According to ML-DFT (r2SCAN), Ge3Ni2Co2Sn4 (#164) has a bulk modulus K of 111 GPa.
At the ML-DFT (r2SCAN) level, Mn3NiN (#38) shows a bulk modulus K of 124 GPa.
At the ML-r2SCAN+rVV10 level, Cs2W4O13 (P-1) shows a bulk modulus K of 43.8 GPa.
At the ML-DFT (r2SCAN) level, Y10Al4Si8SbTe (#25) shows a bulk modulus K of 82 GPa.
According to ML-DFT (r2SCAN), Au6Zn2Sn (C2/m) has a bulk modulus K of 115 GPa.
At the ML-DFT (r2SCAN) level, PuSr2N3 (#6) shows a bulk modulus K of 89 GPa.
According to ML-DFT (r2SCAN), Nb5Se2S2 (#12) has a bulk modulus K of 124 GPa.
At the ML-r2SCAN+rVV10 level, V2Se5 (#12) shows a bulk modulus K of 30.7 GPa.
At the ML-DFT (r2SCAN) level, La6Nb3TeAs3S4 (#166) shows a bulk modulus K of 88 GPa.
According to ML-DFT (r2SCAN), Ti2Al3Zn4Ni2Ag4 (#139) has a bulk modulus K of 120 GPa.
At the ML-DFT (r2SCAN) level, RbSn13 (Fm-3c) shows a bulk modulus K of 39.5 GPa.
At the ML-r2SCAN+rVV10 level, C6H6NNaO3S (#14) shows a bulk modulus K of 18.7 GPa.
At the ML-DFT (r2SCAN) level, CaY3Sc2F17 (#5) shows a bulk modulus K of 79 GPa.
According to ML-r2SCAN+rVV10, Sr3Ag2Sb3 (Cmcm) has a bulk modulus K of 45.8 GPa.
According to ML-DFT (r2SCAN), Sr4NbSb7Ru4Rh4 (#186) has a bulk modulus K of 103 GPa.
At the ML-r2SCAN+U level, LuCu3In2O6 (#12) shows a bulk modulus K of 137 GPa.